ML-DFT-r2SCAN predicts that the (310) facet of tetragonal LaIn2B2Mo [I4/mmm, tetragonal] has an azimuthally averaged tensile surface stress of 1.04 N/m. ML-r²SCAN+rVV10 predicts that the (11-1) facet of monoclinic C3H12Na2N6O7S [C2/c, monoclinic] has an azimuthally averaged tensile surface stress of 0.11 N/m.